Estimated by a model fitted to DFT

Compound, Symmetry, Case, Functional, Result
ordered Hf0.5Zr0.5O2, "Pc, No. 7", "aluminum-iron pair (Al(Zr)–Fe(Zr)), an ordered alloy", estimated HSE, binding energy (positive if they attract) (Al_Zr(-1) + Fe_Zr(-1) → Al_Zr–Fe_Zr(-2)) 0.01 eV
α-GaN, -, potassium-sulfur pair (K(Ga)–S(N)), estimated HSE, binding energy (positive if they attract) (Fermi level at mid-gap) 1.09 eV